# Properties predicted by machine learning for possibly hypothetical materials

formula  symmetry  case  theory  surface energy γ [J/m²]
Hg₅Zn₇S₁₂  C2, #5  (100) surface plane  ML-DFT (r2SCAN)  0.39
Be₂HfTiN₄  Pc, #7  (010) surface plane  ML-DFT-PBEsol  1.60
Sc2Fe3Ga  P63/mmc  (10-12) surface  ML-DFT (r2SCAN)  1.88
CsRb₂LuTe₃  C2/m, #12  (111̄) surface plane  ML-DFT (r2SCAN)  0.16
beryllium monosulfide  F4̄3m, #216  (110) surface plane  ML-DFT (r2SCAN)  0.73
La₂SnSe  I4₁/amd, #141  (100) surface plane  ML-r²SCAN+rVV10  0.72
Hf₂Be₂C₃  P3̄m1, #164  (0001) surface plane  ML-DFT (r2SCAN)  1.63
Ca₃AsN  P6₃/mmc, #194  (112̄0) surface plane  ML-DFT (r2SCAN)  0.90
Mg5Ag5Sb  P3m1  (11-20) surface  ML-r²SCAN+rVV10  0.92
triple perovskite NaBa₃Os₂O₉  -  (202̄3) surface plane  ML-DFT (r2SCAN)  0.78
SrCuGe  P6̄m2, #187  (404̄1) surface plane  ML-DFT (r2SCAN)  0.88
MgGe₂Bi₂  P3m1, #156  (112̄0) surface plane  ML-r²SCAN+rVV10  0.60
SiBO₂N  Ima2, #46  (011) surface plane  ML-DFT (r2SCAN)  1.46
Li₂UTl₂HgTe₄Se₄  P1̄, #2  (011) surface plane  ML-r²SCAN+rVV10  0.28
Al4Sb2Te2Se  Cmc21  (010) surface  ML-r²SCAN+rVV10  0.48
Ni₅Te₇  C2/m, #12  (100) surface plane  ML-r²SCAN+rVV10  0.41
Rb₂K₃TlF₆  C2/m, #12  (201̄) surface plane  ML-DFT (r2SCAN)  0.24
Y₄CdS₂  Cmcm, #63  (130) surface plane  ML-DFT-PBEsol  0.93
TaNiGe₃Mo₄Pd  I4/mcm, #140  (411) surface plane  ML-DFT (r2SCAN)  1.99
La₄YAl₃Zn₄Ni₂  C2/m, #12  (001) surface plane  ML-DFT (r2SCAN)  0.92
MnCaMgIn  F4̄3m, #216  (100) surface plane  ML-DFT (r2SCAN)  0.80
Zn2GaTe4  I-42m  (100) surface  ML-r²SCAN+rVV10  0.36
C15H16O2S2  P-1  (010) surface  ML-DFT (r2SCAN)  0.03
Ca₁₀Mg₂Zn₃Cd₅O₂₀  Pc, #7  (001) surface plane  ML-DFT (r2SCAN)  0.90